Estimates for ideal, clean interfaces

crystal, method, ideal work of separation [J/m^2]
trigonal PtSe2 (0001)/A15 Nb3Te (111) interface, estimated r²SCAN+rVV10, 2.28
tetragonal ZnF2 (101)/trigonal Te (10-10) interface, estimated r²SCAN+rVV10, 0.3